A fitted model's guesses

ML-r2SCAN+rVV10 predicts that the I41/a SrWO4(001)/Pm-3m ScAl3(100) interface (remark: this method failed a lab check) has a work of separation W_sep of 1.32 J/m2.

ML-r2SCAN+rVV10 predicts that the Pnma SrCO3(101)/Fm-3m Na2Te(111) interface (remark: this method failed a lab check) has a work of separation W_sep of 0.50 J/m2.

ML-r2SCAN+rVV10 gives the P42/nmc ZrO2(001)/P-4m2 Si3Ge(112) [diamond structure (110)] interface (remark: this method failed a lab check) a work of separation W_sep of 1.39 J/m2.

ML-r2SCAN+rVV10 gives the I4/mcm W5Si3(101)/P4/nmm LaSF(001) interface (remark: this method failed a lab check) a work of separation W_sep of 1.49 J/m2.

ML-r2SCAN+rVV10 predicts that the P-4m2 AlInAs2(001) [zincblende (100)]/P42/nmc ZrO2(001) interface (remark: this method failed a lab check) has a work of separation W_sep of 0.50 J/m2.

ML-r2SCAN+rVV10 predicts that the Pnma PtSi(101)/Pnma BaCu2Se2(100) interface (remark: this method failed a lab check) has a work of separation W_sep of 1.78 J/m2.

ML-r2SCAN+rVV10 predicts that the P42/mnm SnO2(100)/P-1 Ca2V2O7(100) interface (remark: this method failed a lab check) has a work of separation W_sep of 1.11 J/m2.

ML-r2SCAN+rVV10 gives the Fd-3m NdPt2(100)/Fm-3m YP(100) interface (remark: this method failed a lab check) a work of separation W_sep of 1.91 J/m2.

ML-r2SCAN+rVV10 predicts that the R-3m YOF(01-12)/P-3m1 La2O3(0001) interface (remark: this method failed a lab check) has a work of separation W_sep of 1.68 J/m2.

ML-r2SCAN+rVV10 predicts that the P6222 NbSi2(10-10)/P42/mnm GeO2(100) interface (remark: this method failed a lab check) has a work of separation W_sep of 2.17 J/m2.

ML-r2SCAN+rVV10 gives P21/c TaON(100) on Fm-3m PbS(100) (remark: this method failed a lab check) a work of separation W_sep of 0.66 J/m2.

ML-r2SCAN+rVV10 gives P63/mmc Mg(0001) on I41md TaAs(001), fit 2 (remark: this method failed a lab check) a work of separation W_sep of 2.96 J/m2.

ML-r2SCAN+rVV10 gives I-42m Cu2ZnSiTe4(001) on I4/mmm Ba3In2O6(001) (remark: this method failed a lab check) a work of separation W_sep of 0.71 J/m2.

ML-r2SCAN+rVV10 gives the P-3m1 PtSe2(0001)/R-3m NaHoS2(0001) interface (remark: this method failed a lab check) a work of separation W_sep of 0.30 J/m2.

ML-r2SCAN+rVV10 predicts that the Fm-3m Ar(110)/F-43m CdSe(110) interface (remark: this method failed a lab check) has a work of separation W_sep of 0.12 J/m2.

ML-r2SCAN+rVV10 gives the Fm-3m SrO(100)/R-3m Ba3Nb2O8(01-12) interface (remark: this method failed a lab check) a work of separation W_sep of 0.66 J/m2.

ML-r2SCAN+rVV10 predicts that P63/mmc LaSeF(10-10) on F-43m ScNiSb(110) (remark: this method failed a lab check) has a work of separation W_sep of 0.90 J/m2.

ML-r2SCAN+rVV10 gives the Pm-3m KMnF3(111)/Fm-3m GeTe(110) interface (remark: this method failed a lab check) a work of separation W_sep of 0.47 J/m2.

ML-r2SCAN+rVV10 predicts that Pm-3m RuAl(100) on Pmn21 Cu2MgSiSe4(010) (remark: this method failed a lab check) has a work of separation W_sep of 2.66 J/m2.

ML-r2SCAN+rVV10 gives the P4/mbm YB4(100)/P63/mmc Pt2B(0001) interface (remark: this method failed a lab check) a work of separation W_sep of 3.23 J/m2.

ML-r2SCAN+rVV10 gives the I41md NbAs(001)/Im-3m Ra(110) interface (remark: this method failed a lab check) a work of separation W_sep of 1.85 J/m2.

ML-r2SCAN+rVV10 gives the P-3m1 La2O3(0001)/P-421m BaSe3(101) interface (remark: this method failed a lab check) a work of separation W_sep of 0.54 J/m2.

ML-r2SCAN+rVV10 gives the Cmcm HfGe2(010)/Pm-3m LaMg(100) interface (remark: this method failed a lab check) a work of separation W_sep of 3.10 J/m2.

ML-r2SCAN+rVV10 gives the R-3m HgIn(01-12)/Pm-3m SrTiO3(110) interface, fit 2 (remark: this method failed a lab check) a work of separation W_sep of 0.66 J/m2.